# Values estimated by a neural network (not simulated directly)

Task: estimate the ML-HSE06 with spin–orbit coupling result for the InₓGa₁₋ₓAs (x = 0.5625)/MgSe heterojunction, pseudomorphic on In₀.₈₁₂₅Ga₀.₁₈₇₅As(001) (remark: this method failed a lab check).
Answer: valence band offset ΔEv (positive if lower in MgSe) 1.79 eV

Q: What does ML-r²SCAN give for LiBaLaTeO6 [R3]?
A: The predicted bandgap energy is 4.07 eV.

Task: estimate the ML-r2SCAN+rVV10 result for monoclinic Br1 O2 Sr1 Tl1 [P2₁/m].
Answer: hole effective mass 3.3 m₀

Task: estimate the ML-r2SCANh result for rhombohedral Li2 N2 Si1 [R-3].
Answer: total (electronic + ionic) dielectric constant 9.1

Q: What does ML-r2SCAN+rVV10 give for a-B₃₆N₅₆H₈ (ρ = 2.411 g/cm³) (remark: a learned potential made the glass)?
A: The per-atom formation energy is -0.97 eV atom⁻¹.

Q: What does ML-r²SCAN give for the (22-1) surface of Rb3NdSc2O6 [Cc] (remark: 4f levels left out)?
A: The E_vac − E_VBM is 3.45 eV.

Task: estimate the ML-r2SCAN+rVV10 result for a hexagonal YCuO₂(11-20)/pyrochlore La₂Zr₂O₇(110) stack (remark: this method failed a lab check).
Answer: work of separation per unit area 1.28 J/m2

Q: What does ML-r²SCAN give for hexagonal C2 Hf4 P1 Si2 Zr2 [P-6m2]?
A: The predicted bandgap energy is 0.00 eV.

Q: What does ML-r²SCAN give for the (010) surface of MgPdIn4 [Cmcm]?
A: The work function φ is 4.13 eV.

Task: estimate the ML-r²SCAN result for the (101) face of tetragonal N3 O1 Sc4 [P4/mmm].
Answer: work function φ 2.26 eV

Q: What does ML-r2SCAN+rVV10 with HSE06 band edges give for a film of cubic Ge(110) on cubic LaAlO₃(100)?
A: The valence band offset ΔEv (positive if lower in LaAlO₃) is 3.74 eV.

Task: estimate the ML-r2SCAN+rVV10 result for a stack of two GeSb₂S₄ monolayers (remark: this method failed a lab check).
Answer: separation energy per unit area 0.304 J/m2

Task: estimate the ML-HSE06 result for orthorhombic Bi1 F1 Hf2 O9 Sr4 [Cmcm].
Answer: predicted bandgap energy 3.97 eV

Task: estimate the ML-r²SCAN result for amorphous Co₇₄Nb₇B₁₉ alloy (remark: a learned potential made the glass).
Answer: dens. 8.44 g/cm^3

Task: estimate the ML-r²SCAN result for monoclinic Cl2 F6 Na1 S1 Sb1 [P2₁/c].
Answer: hole effective mass 27.5 m₀

Task: estimate the ML-r²SCAN result for triclinic Al6 B3 Ca3 Pd6 Pt7 [P1].
Answer: B0 142 GPa

Task: estimate the ML-HSE06 with spin–orbit coupling result for the ZnₓCd₁₋ₓSe (x = 0.375)/In₀.₁₂₅Al₀.₈₇₅As₀.₅Sb₀.₅ heterojunction, pseudomorphic on In₀.₅₆₂₅Ga₀.₄₃₇₅Sb(001) (remark: this method failed a lab check).
Answer: valence band offset ΔEv (positive if lower in In₀.₁₂₅Al₀.₈₇₅As₀.₅Sb₀.₅) -0.75 eV

Task: estimate the ML-r2SCAN+rVV10 result for amorphous 70.1GeO₂-29.9Ta₂O₅ (mol%) (remark: a learned potential made the glass).
Answer: per-atom formation energy -2.36 eV atom⁻¹

Task: estimate the ML-r2SCAN+rVV10 with HSE06 band edges result for Fm-3m Pt(110) on P63/mmc YSF(0001) (remark: this method failed a lab check).
Answer: electron injection barrier 2.02 eV

Task: estimate the ML-r²SCAN result for monoclinic Ba1 F1 O1 [C2/m] (remark: without LO-TO splitting).
Answer: highest-frequency Γ mode without LO–TO splitting 880 1/cm

Task: estimate the ML-r²SCAN result for tetragonal In5 Pd4 Pt1 [P4/mmm].
Answer: plasma frequency 7.24 eV

Task: estimate the ML-r2SCAN+rVV10 with HSE06 band edges result for P63/mmc WSe2(0001) on P21/c Ba2Bi2O5(100).
Answer: valence band offset ΔEv (positive if lower in Ba₂Bi₂O₅) 0.62 eV

Q: What does ML-r²SCAN give for Au in Cu at 550 K?
A: The Gibbs energy of GB segregation is -0.33 eV.

Task: estimate the ML-r²SCAN result for orthorhombic As1 Pr1 Se1 [Pnma].
Answer: B0 71 GPa